Estimates for ideal, clean interfaces

C15 LuIr₂ (111)/orthorhombic SnS (100) stack by ML-r2SCAN+rVV10 (remark: this method failed a lab check: work of separation) -> ideal work of separation 1.8 J m-2
tetragonal TaO₂ (100)/rock-salt LiF (100) stack by ML-r2SCAN+rVV10 (remark: this method failed a lab check: work of separation) -> ideal work of separation 0.3 J m-2
Pnma HfSi(110) on P42/n Zr3Si(110) by ML-r2SCAN+rVV10 -> ideal work of separation 3.6 J m-2
Pnma Cr3C2(001) on R-3m LaCuO2(11-20) by ML-r2SCAN+rVV10 (remark: this method failed a lab check: work of separation) -> ideal work of separation 1.3 J m-2
Cmmm Nb5B6(010) on Fm-3m Na2Se(110) by ML-r2SCAN+rVV10 (remark: this method failed a lab check: work of separation) -> ideal work of separation 1.2 J m-2
TaSi₂ (11−21) covered by Sc (0001) by ML-r2SCAN+rVV10 (remark: this method has passed no lab check, and failed one on pairs that react) -> ideal work of separation 3.9 J m-2
rhombohedral KLaO₂ (10-14)/rhombohedral NaScO₂ (0001) stack by ML-r2SCAN+rVV10 -> ideal work of separation 0.7 J m-2
tetragonal Mn₂Au (001)/tetragonal GeO₂ (100) stack by ML-r2SCAN+rVV10 (remark: this method failed a lab check: work of separation) -> ideal work of separation 2.1 J m-2